Values estimated by a neural network for materials that may not exist (not calculations).

When AuGa on diamond(001) is calculated with ML-r²SCAN, the areal energy density of the interface is 4.13 J m⁻².
We ran ML-r²SCAN on Lu3Si5 on AlN(10-10) and found that its areal energy density of the interface is 1.34 J m⁻².
We ran ML-r²SCAN on K/3C-SiC(100) and found that its areal energy density of the interface is 1.87 J m⁻².
When ZrNi2Si2/3C-SiC(110) is calculated with ML-r²SCAN, the areal energy density of the interface is 2.47 J m⁻².
We ran ML-r²SCAN on CuGa2/Si(100), with segregated B and found that its areal energy density of the interface is 0.91 J m⁻².
We ran ML-r²SCAN on Mo2C on AlN(000-1) and found that its areal energy density of the interface is 2.27 J m⁻².
We ran ML-r²SCAN on BaSi/β-Ga2O3(001) and found that its areal energy density of the interface is -2.28 J m⁻².
We ran ML-r²SCAN on Ti2Pd/Si(111), with segregated Ga and found that its areal energy density of the interface is 0.04 J m⁻².